At the ML-DFT-r2SCAN level, the Ir3V/amorphous HfSiO4 interface (remark: a learned potential made the glass) shows a unrelaxed work of separation of 1.27 J/m².
At the ML-DFT-r2SCAN level, TiO2Zn3 (P6/mmm) shows a plasma frequency of 3.99 eV.
According to ML-r2SCAN+rVV10, P0.5Y0.5OxNy glass (N/(N+O) = 0.35) (remark: a learned potential made the glass) has a density of 4.16 g/cm³.
At the ML-DFT-r2SCAN level, the (210) surface of LiEuSb (Pnma) shows an ionization potential of 3.13 eV.
At the ML-DFT-r2SCAN level, a solid solution of platinum in iridium at a temperature of 400 K shows a free energy of segregation to grain boundaries of -0.34 eV.
At the ML-r2SCAN with HSE06 band edges level, a missing O atom (v_O) in Ba2RhTaO6 (I4/m) (at the chemical potential limit most favorable to the defect) (remark: further charges may be stable) shows a formation energy with Fermi level in mid gap of 2.43 eV.
At the ML-DFT-r2SCAN level, the ErPt2Ge (211) surface (Pnma) shows a work function of 4.26 eV.
At the ML-r2SCAN+rVV10 with HSE06 band edges level, ML WSSe (Se side down) in contact with TiTe2 (remark: this method failed a lab check) shows an electron barrier of 1.63 eV.
According to ML-r2SCAN+rVV10, a monoclinic SrNb2O6 (010)/tetragonal Ba4Sb2O (001) junction (remark: this method failed a lab check) has a work of separation of 0.93 J/m².
At the ML-DFT-r2SCAN level, Sr2Si2Sb2O9 (P-1) (temperature: 300) shows a mean lattice thermal conductivity with one isotope of each element at 300 K by the Boltzmann equation in r2SCAN of 1.90 W/(m K).
According to ML-r2SCAN+rVV10, a tetragonal Ta2B (101)/orthorhombic Bi2TeO5 (100) junction (remark: this method failed a lab check) has a work of separation of 3.49 J/m².
At the ML-r2SCAN with HSE06 band edges level, Nb2AlC on top of H-terminated diamond (110) (remark: this method failed a lab check) shows an electron barrier of 4.91 eV.
At the ML-DFT-r2SCAN level, a solid solution of technetium in ruthenium at a temperature of 800 K shows a free energy of segregation to grain boundaries of -0.10 eV.
At the ML-r2SCAN+rVV10 level, the (100) surface of AgBTe2W6Se12 (P21) shows an ionization potential of 4.93 eV.
At the ML-r2SCAN+rVV10 level, NaRuOCl4 (C2/m) shows an electron effective mass of 5.5 m_e.
According to ML-DFT-r2SCAN, Be5CdS6 (C2/c) has a formation energy of -1.05 eV/atom.
At the ML-DFT-HSE06 level, the Ba2Sc2O5 (011) surface (P21/c) (from the bulk band edges) shows an ionization potential of 4.84 eV.
According to ML-DFT-HSE06, a native Cs interstitial (Cs_i) in Cs3AlAs2 (C2/c) (remark: further charges may be stable) has a transition level above valence band (+1/0) of 1.37 eV.
According to ML-r2SCAN+rVV10, a cubic K2O (111)/zinc-blende AgI (100) junction (remark: this method failed a lab check) has a work of separation of 0.45 J/m².
According to ML-r2SCAN+rVV10, FrSnBi (P63mc) has a predicted band gap of 0.12 eV.
At the ML-r2SCAN+rVV10 level, monolayer GaS on Pt(111) shows a unrelaxed work of separation of 0.82 J/m².
According to an ML model of a dielectric-dependent hybrid+SOC, the junction between Sr0.5Pb0.5HfO3 and K0.5Na0.5NbO3 grown on KTaO3(001) (remark: this method failed a lab check) has an electron barrier from the first layer into the second of -1.66 eV.
At the ML-DFT-r2SCAN level, Zr0.68Ti0.32O2 glass (remark: a learned potential made the glass) shows a static dielectric constant of 25.5.
At the ML-DFT-r2SCAN level, Ca3Sc2HfAs6 (C2/m) shows a plasma frequency of 3.13 eV.
According to ML-r2SCAN+rVV10, K2BaCl6 (P-1) has an electron effective mass of 7.8 m_e.
At the ML-DFT-HSE06 level, CsHoHgS3 (Cmcm) shows an electronic permittivity of 4.79.
At the ML-DD-RSH-CAM level, N substituting for O (N_O) in Ba2Ca(BO3)2 (C2/m) (remark: further charges may be stable) shows a transition level above valence band (0/-1) of 4.39 eV.
According to ML-r2SCAN with HSE06 band edges, RhSn on AlGaN2(0001) (remark: this method failed a lab check) has an electron barrier of 1.57 eV.
According to ML-r2SCAN+rVV10, the Y9Sc4Sb3Te24 (021) surface (P-1) has a surface energy of 0.47 J/m2.
According to ML-HSE06+SOC, the junction between In0.625Ga0.375As0.6875P0.3125 and AlAs grown on InP(001) (remark: this method failed a lab check) has an electron barrier from the first layer into the second of 0.54 eV.
At the ML-DFT-r2SCAN level, the Pb3Ti/amorphous SiO2 interface (remark: a learned potential made the glass; this method failed a lab check) shows an effective work function of 3.99 eV.
According to ML-DFT-HSE06, C40H32N2O2 (C2) has an electronic permittivity of 3.09.